Estimates from a network trained on simulations for materials that may not exist (not first-principles results)

a-W-Si-Sb (25 at.% Si and 22 at.% Sb, balance W) by ML-r2SCAN with HSE06's shift (remark: a learned potential made the glass; this method failed a lab check) -> predicted Tauc gap 2.23 eV
a-Al₁₉.₆Zr₁₄.₆La₇.₅O₃₅.₆N₂₂.₈ by ML-r2SCAN with HSE06's shift (remark: a learned potential made the glass; this method failed a lab check) -> predicted Tauc gap 3.65 eV
amorphous Ge63Te28As9 by ML-r2SCAN with HSE06's shift (remark: a learned potential made the glass; this method failed a lab check) -> predicted Tauc gap 0.33 eV
amorphous silicon zinc aluminum boron oxide (Si₀.₅₉Zn₀.₁₉Al₀.₁₅B₀.₀₇O₁.₇) by ML-r2SCAN with HSE06's shift (remark: a learned potential made the glass; this method failed a lab check) -> predicted Tauc gap 5.21 eV
amorphous Sn39In38Ga23 oxide by ML-r2SCAN with HSE06's shift (remark: a learned potential made the glass; this method failed a lab check) -> predicted Tauc gap 2.28 eV
amorphous Ge29Sb13Te58 by ML-r2SCAN with HSE06's shift (remark: a learned potential made the glass; this method failed a lab check) -> predicted Tauc gap 0.50 eV
amorphous gallium hafnium silicon oxide (Ga₀.₄₉Hf₀.₃₇Si₀.₁₄O₁.₇₅₅) by ML-r2SCAN with HSE06's shift (remark: a learned potential made the glass; this method failed a lab check) -> predicted Tauc gap 4.86 eV
amorphous Si32Ga25In22Sn21 oxide by ML-r2SCAN with HSE06's shift (remark: a learned potential made the glass; this method failed a lab check) -> predicted Tauc gap 3.32 eV
amorphous Si37Pb36Bi27 oxide by ML-r2SCAN with HSE06's shift (remark: a learned potential made the glass; this method failed a lab check) -> predicted Tauc gap 3.70 eV
a-As-Hf-Se (34 at.% Hf and 17 at.% Se, balance As) by ML-r2SCAN with HSE06's shift (remark: a learned potential made the glass; this method failed a lab check) -> predicted Tauc gap 2.02 eV
amorphous silicon tin tungsten oxide (Si₀.₆₁Sn₀.₂₄W₀.₁₅O₂.₁₅) by ML-r2SCAN with HSE06's shift (remark: a learned potential made the glass; this method failed a lab check) -> predicted Tauc gap 4.44 eV
a-Se-Ge-Sn-Te (26 at.% Ge, 7 at.% Sn and 7 at.% Te, balance Se) by ML-r2SCAN with HSE06's shift (remark: a learned potential made the glass; this method failed a lab check) -> predicted Tauc gap 1.27 eV
amorphous barium silicon oxide (Ba₀.₅₆Si₀.₄₄O₁.₄₄) by ML-r2SCAN with HSE06's shift (remark: a learned potential made the glass; this method failed a lab check) -> predicted Tauc gap 5.53 eV
a-Ti-Nb-Pb-O (cation ratio Ti:Nb:Pb = 78:15:7) by ML-r2SCAN with HSE06's shift (remark: a learned potential made the glass; this method failed a lab check) -> predicted Tauc gap 3.91 eV
amorphous Hf71Al20La9 oxide by ML-r2SCAN with HSE06's shift (remark: a learned potential made the glass; this method failed a lab check) -> predicted Tauc gap 5.60 eV
a-Hf-Ta-Te-O (cation ratio Hf:Ta:Te = 81:11:8) by ML-r2SCAN with HSE06's shift (remark: a learned potential made the glass; this method failed a lab check) -> predicted Tauc gap 4.66 eV
amorphous niobium lead oxide (Nb₀.₅₁Pb₀.₄₉O₁.₇₆₅) by ML-r2SCAN with HSE06's shift (remark: a learned potential made the glass; this method failed a lab check) -> predicted Tauc gap 3.76 eV
amorphous Si34Al23Se43 by ML-r2SCAN with HSE06's shift (remark: a learned potential made the glass; this method failed a lab check) -> predicted Tauc gap 2.05 eV
amorphous lead titanium strontium oxide (Pb₀.₅₅Ti₀.₃₈Sr₀.₀₇O₁.₃₈) by ML-r2SCAN with HSE06's shift (remark: a learned potential made the glass; this method failed a lab check) -> predicted Tauc gap 3.33 eV
a-Al₃₁.₁Si₁₂.₁O₂₈.₄N₂₈.₄ by ML-r2SCAN with HSE06's shift (remark: a learned potential made the glass; this method failed a lab check) -> predicted Tauc gap 4.68 eV
a-Y₃₄.₅Si₆.₆Al₃.₁O₂₇.₉N₂₇.₉ by ML-r2SCAN with HSE06's shift (remark: a learned potential made the glass; this method failed a lab check) -> predicted Tauc gap 3.38 eV
amorphous In28Se48Te24 by ML-r2SCAN with HSE06's shift (remark: a learned potential made the glass; this method failed a lab check) -> predicted Tauc gap 1.01 eV
amorphous La69Zr16Ti9Hf6 oxide by ML-r2SCAN with HSE06's shift (remark: a learned potential made the glass; this method failed a lab check) -> predicted Tauc gap 4.80 eV
amorphous lanthanum titanium niobium oxide (La₀.₆Ti₀.₃₄Nb₀.₀₆O₁.₇₃) by ML-r2SCAN with HSE06's shift (remark: a learned potential made the glass; this method failed a lab check) -> predicted Tauc gap 4.62 eV